A fitted model's guesses for possibly hypothetical materials (not simulated directly):

ML-r2SCAN+rVV10 run on Ba6P2S3 (C2/m), neutral S vacancy, S-rich finished: energy of formation = 5.00 eV
ML-r2SCAN meta-GGA run on YMnNi2 (Cmcm, No. 63), neutral vacant Y site (Va_Y), at the Y-rich extreme finished: energy of formation = 3.62 eV